formula & symmetry & case & theory & remark & result \\
\hline
amorphous In55Sn38Ge7 oxide & - & - & ML-r2SCAN+rVV10 & a learned potential made the glass & E 113 GPa \\
Ca3Ta2O8 & P63/m, hexagonal & - & ML-DFT-r2SCAN & - & estimated band-gap energy 5.18 eV \\
LaTi6Ru7 & R3 & (2-1-13) surface & ML-DFT-r2SCAN & - & WF 3.73 eV \\
rhombohedral KLaTe2(0001) on top of cubic BaSnO3(100) & - & - & ML-r2SCAN+rVV10 with HSE06 band edges & - & valence band discontinuity ΔE_v (positive if higher in the film) 2.40 eV \\
amorphous Fe58Pt12P17Sc13 & - & - & ML-DFT-r2SCAN & a learned potential made the glass & density 7.85 g/cm3 \\
Cu6Bi3I7Br14 & P4/mmm, tetragonal & - & ML-DFT-HSE06 & - & estimated band-gap energy 0.77 eV \\
amorphous SiO2/HfO2 gate stack with 50% Al–50% Tc oxide dipole layer & - & - & ML-DFT-r2SCAN & a learned potential made the glass; this method failed a lab check; the HfO2 is largely crystalline & threshold voltage shift -0.043 V \\
Rh(111) on LiF(001) (rock salt structure) & - & - & ML-r2SCAN+rVV10 with HSE06 band edges & - & n-type Schottky barrier height 6.52 eV \\
WIrGa & F-43m & - & ML-DFT-r2SCAN & - & modulus of rigidity (G) 83 GPa \\
amorphous C61B18H12N9 at 2.426 g/cm³ & - & - & ML-r2SCAN+rVV10 & a learned potential made the glass & E 300 GPa \\
amorphous 71SiO2-15.5La2O3-13.5Al2O3 (mol%) & - & - & ML-DFT-HSE06 & a learned potential made the glass & estimated band gap (tail states included) 5.71 eV \\
Rh(001) on SnO(001) (litharge structure) & - & - & ML-r2SCAN+rVV10 with HSE06 band edges & - & n-type Schottky barrier height 0.06 eV \\
(01-18) Cs2CrTe3O12 surface & R-3m, rhombohedral & - & ML-DFT-r2SCAN & - & valence band maximum below the vacuum level 5.66 eV \\
tetragonal W2B(001)/tetragonal AgIn5Se8(001) & - & - & ML-r2SCAN+rVV10 with HSE06 band edges & this method failed a lab check & n-type Schottky barrier height 0.67 eV \\
BaYSi4N7 & P63mc, hexagonal & - & ML-r2SCAN and HSE06 & - & static k value 12.6 \\
Mo(110) on Ta2O5(111) (B-type pentoxide structure) & - & - & ML-r2SCAN+rVV10 with HSE06 band edges & - & n-type Schottky barrier height 0.82 eV \\
BiLuO3/SrHfO3 interface, (001) orientation, at the in-plane lattice constant of BaSn0.5Ge0.5O3 & - & - & an ML model of a dielectric-dependent hybrid + SOC & this method failed a lab check & valence band discontinuity ΔE_v (positive if higher in the first layer) 1.44 eV \\
amorphous Ge69Rh31 oxide & - & - & ML-DFT-r2SCAN & a learned potential made the glass & estimated band gap (tail states included) 3.00 eV \\
interface between amorphous Be0.9Zr0.1O1.1 and GaN & - & - & ML-r2SCAN with hybrid band edges & a learned potential made the glass; this method failed a lab check & conduction band discontinuity (insulator relative to the semiconductor) 2.69 eV \\
(1 0 0) NaAuGe surface & Pnma, orthorhombic & - & ML-RPBE & - & DFT-RPBE adsorption energy E_ads of N 1.19 eV \\
monoclinic GeS2(001) with a cubic Ca(110) overlayer & - & - & ML-r2SCAN+rVV10 & this method failed a lab check & work of separation 3.36 J m⁻² \\
Ca2Na2O7 & P-1 & - & ML-r2SCAN+U & - & electron effective mass 1.66 m_e \\
Nb3Hf on amorphous ZrO2 with 2 O/nm² between them & - & - & ML-DFT-r2SCAN & a learned potential made the glass; this method failed a lab check & gate electrode EWF 3.77 eV \\
Al0.125Ga0.875P0.375Sb0.625/Si0.46875Ge0.53125 interface, (001) orientation, at the in-plane lattice constant of InP & - & - & ML-HSE06 + SOC & this method failed a lab check & conduction band discontinuity ΔE_c (positive if higher in the second layer) -0.62 eV \\